YMg3In3Ge3O15 (P63/mmc, no. 194) by ML-HSE06 => predicted band gap 3.97 eV
1L hafnium diselenide contacted by vanadium ditelluride by ML-r²SCAN+rVV10 => unrelaxed work of separation 0.27 J/m²
Ti4Cd3B6 (P-6m2), (0001) surface by ML-BEEF-vdW, on RPBE's structures => adsorption energy of O by BEEF-vdW 1.06 eV
Cr5ErTe4 (R-3m, no. 166) by ML-r²SCAN => phonon-limited resistivity at 300 K 101 μΩ cm
Ti3Ni/a-Al2O3 interface, with 7 interfacial O atoms per nm² by ML-r²SCAN (remark: a learned potential made the glass) => unrelaxed work of separation 2.69 J/m²
H9C7O3F (P-1) by ML-r²SCAN+U => bulk modulus 12.6 GPa
Pt3CrTe8 (C2/m, no. 12) by ML-r²SCAN => formation energy -0.39 eV per atom
Sr2Sb3I (C2/c, no. 15) by ML-r²SCAN+rVV10 => hole mass 0.91 m_e
UPo2I2 (Aea2, no. 41) by ML-HSE06 => predicted band gap 0.85 eV
PtGeO4 (I41/a, no. 88), (1 1 2) surface plane, from the bulk band edges by ML-HSE06 => ionization energy 8.36 eV
Fm-3m GeTe(111) on R-3m MgB9N(0001) by ML-r²SCAN+rVV10 with HSE06 band edges => valence offset (film less substrate) 1.13 eV
Y2FeHfC (P4/mmm) by ML-r²SCAN => formation energy -0.18 eV per atom
copper indium diselenide (CuInSe2) (I-42d, no. 122), interstitial hydrogen atom by an ML model of the study of a defect (r²SCAN, against HSE06's band edges) (remark: further charges may be stable) => defect's formation energy in mid-gap, under the growth that favours it 1.47 eV
Ba7Sr2TaCrO12 (C2/c, no. 15) by ML-HSE06 => electronic permittivity 4.11
glassy (SiO2)0.895(Ga2O3)0.105 by ML-r²SCAN with HSE06's shift (remark: a learned potential made the glass; this method failed a lab check) => predicted Tauc gap 5.58 eV
indium arsenide/In0.25Al0.75As0.5625Sb0.4375 heterostructure, pseudomorphic on GaSb(001) by ML-HSE06 with spin–orbit coupling (remark: this method failed a lab check) => hole barrier from the first layer into the second -0.07 eV
CsZr3Te2 (P4/mmm, no. 123) by ML-HSE06 => predicted band gap 0.00 eV
magnesium (Mg) (P63/mmc, no. 194), cobalt dissolved at low concentration by ML-r²SCAN => heat of solution from its element 0.84 eV
Ag3B5O9 (P-6m2, no. 187) by ML-r²SCAN (remark: without LO-TO splitting) => highest zone-center phonon 1439 cm⁻¹
LiBiO2 (P21/m, no. 11) by ML-r²SCAN => electronic permittivity by r2SCAN 4.88
Pnma calcium zirconate (001) with a Pm-3m HoRh(110) overlayer by ML-r²SCAN+rVV10 with HSE06 band edges (remark: this method failed a lab check; 4f levels left out) => electron barrier 1.20 eV
glassy Si0.32Mg0.26W0.26Zr0.16O0.8N0.8 by ML-r²SCAN with HSE06's shift (remark: a learned potential made the glass; this method failed a lab check) => predicted Tauc gap 3.42 eV
CaAu (Pm-3m, no. 221), (1 0 0) surface plane by ML-r²SCAN => work function 3.90 eV
MgPt2P28 (Cm, no. 8) by ML-r²SCAN => predicted band gap 0.81 eV